Estimates from a network trained on simulations for possibly hypothetical materials:

face-centered cubic Pd, dilute Te impurity by ML-r²SCAN → enthalpy of solution from the pure element -0.84 eV
P21/c Ca3WO6(010) with a P42/mnm MgTa2O6(101) overlayer by ML-r²SCAN+rVV10 (remark: this method failed a lab check) → work of interfacial separation 1.82 J m⁻²
Im-3m Na(100) on Pnnm RuAs2(101), fit 2 by ML-r²SCAN+rVV10 with HSE06 band edges (remark: this method failed a lab check) → n-type Schottky barrier height 0.63 eV
LiSn2O3(OH)3 (Pmn21) by ML-r²SCAN+rVV10 → ΔHf -1.67 eV per atom
triclinic Rb2Zn(NC2)4(100) surface (P-1) by ML-r²SCAN+rVV10 → ionization energy 5.65 eV
InGaAs (43.75% In)–AlAsP (37.5% P) heterointerface on a (001) In0.1875Al0.8125As substrate by ML-HSE06 with spin–orbit coupling (remark: this method failed a lab check) → valence-band edge of In0.4375Ga0.5625As above that of AlAs0.625P0.375 0.68 eV
orthorhombic Sc6Rh5Ga(015) surface (Immm) by ML-r²SCAN → electron work function 3.55 eV
tetragonal TlAgMgZnSe4(101) surface (I-4) by ML-r²SCAN → specific surface energy 0.42 J m⁻²
InP–In0.0625Al0.5Ga0.4375As heterointerface on a (001) In0.5Ga0.5As substrate by ML-HSE06 with spin–orbit coupling (remark: this method failed a lab check) → valence-band edge of InP above that of In0.0625Al0.5Ga0.4375As -0.31 eV
YB12 on AlSb(001) by ML-r²SCAN with HSE06 band edges (remark: this method failed a lab check) → n-type Schottky barrier height 0.87 eV
Cu(100)/single-layer GeSe junction by ML-r²SCAN+rVV10 → work of adhesion W_adh for rigid separation 1.34 J m⁻²
NiSi2(110)/single-layer SnSe2 junction by ML-r²SCAN+rVV10 with HSE06 band edges (remark: this method failed a lab check) → n-type Schottky barrier height 0.12 eV
Nd2Ir2Al (Cmce) by ML-r²SCAN → ΔHf -0.87 eV per atom
rhombohedral Si2Ga7P7 (R3m) by ML-r²SCAN (remark: without LO-TO splitting) → ω_max(Γ) 456 cm⁻¹
Ca0.5Pb0.5SnO3–AgNb0.75Sb0.25O3 heterointerface on a (001) SrHf0.5Ti0.5O3 substrate by an ML model of a dielectric-dependent hybrid with spin–orbit coupling (remark: this method failed a lab check) → conduction-band edge of AgNb0.75Sb0.25O3 above that of Ca0.5Pb0.5SnO3 -1.03 eV
orthorhombic SrSbO2Cl (Cmcm) by ML-r²SCAN+rVV10 → bulk elastic modulus 57 GPa
monoclinic C6H9Cl3O3 (P21) by ML-r²SCAN+rVV10 → ΔHf -0.42 eV per atom
Li5NbO5 (C2/m), (001) surface by ML-r²SCAN → specific surface energy 0.65 J m⁻²
orthorhombic Na9La8Sb12As2 (Cmcm) by ML-r²SCAN+rVV10 → ωp 1.92 eV
tetragonal Yb2Zn2In (P4/mbm) by ML-r²SCAN → ωp 3.55 eV
rhombohedral Ca3NiO4(11-20) surface (R-3) by ML-r²SCAN → hydrogen adsorption energy calculated with the r²SCAN functional -0.24 eV
hexagonal Sc3MnFeS7 (P63) by ML-r²SCAN and HSE06 → static dielectric constant κ 19.3
In0.3125Ga0.6875As0.1875Sb0.8125/GaAs0.875Sb0.125 on InAs(001) by ML-HSE06 with spin–orbit coupling (remark: this method failed a lab check) → valence-band edge of In0.3125Ga0.6875As0.1875Sb0.8125 above that of GaAs0.875Sb0.125 0.17 eV
orthorhombic Cs5BiO (Immm) by ML-r²SCAN+rVV10 → hole effective mass mp* 0.97 m0